{"compound": "CoMo2VP4", "space_group": "R-3m", "method": "ML-r2SCAN", "bulk modulus B [GPa]": 190}
{"compound": "ZnMgSi2P4", "space_group": "Pc", "method": "ML-r²SCAN+rVV10", "bulk modulus B [GPa]": 86}
{"compound": "ZrCu2Zn3", "space_group": "P6/mmm", "method": "ML-r2SCAN", "bulk modulus B [GPa]": 132}
{"compound": "AgTaAs", "space_group": "R-3m", "method": "ML-r2SCAN", "bulk modulus B [GPa]": 120}
{"compound": "TaPaCr2O8", "space_group": "Cmmm", "method": "ML-r²SCAN+U", "bulk modulus B [GPa]": 219}
{"compound": "La6H15ScO13P3", "space_group": "P-1", "method": "ML-r²SCAN+rVV10", "bulk modulus B [GPa]": 54}
{"compound": "Si9H17C5N5Cl2", "space_group": "P-3", "method": "ML-r²SCAN+rVV10", "bulk modulus B [GPa]": 22}
{"compound": "Hg2Gd", "space_group": "P6/mmm", "method": "ML-PBEsol", "bulk modulus B [GPa]": 73}
{"compound": "Au4Pd2Hf", "space_group": "C2/m", "method": "ML-r2SCAN", "bulk modulus B [GPa]": 169}
{"compound": "Al3Mg4LuN4O4", "space_group": "P41", "method": "ML-r2SCAN", "bulk modulus B [GPa]": 165}
{"compound": "TlCuIn2Te2S2", "space_group": "P2", "method": "ML-r2SCAN", "bulk modulus B [GPa]": 32}
{"compound": "LaBa2S3", "space_group": "P-3m1", "method": "ML-r²SCAN+rVV10", "bulk modulus B [GPa]": 58}
{"compound": "MgAl4SiP6", "space_group": "C222", "method": "ML-r²SCAN+rVV10", "bulk modulus B [GPa]": 88}
{"compound": "La2NaI2", "space_group": "P-3m1", "method": "ML-r²SCAN+rVV10", "bulk modulus B [GPa]": 22}
{"compound": "FeMgSe2", "space_group": "P-42m", "method": "ML-r2SCAN", "bulk modulus B [GPa]": 51}
{"compound": "Hf4Ru2In5", "space_group": "P2/m", "method": "ML-PBEsol", "bulk modulus B [GPa]": 110}